Q: What does ML-r²SCAN+rVV10 give for K$_{12}$Rb$_{12}$S$_{3}$Br$_{10}$O$_{3}$ (Amm2)?
A: The predicted VBM–CBM gap is 1.6 eV.

Task: estimate the ML-r²SCAN+rVV10 result for the (010) face of C$_{32}$H$_{28}$Cl$_{2}$CuN$_{4}$ (P$\bar{1}$).
Answer: surface energy 0.1 J/m^2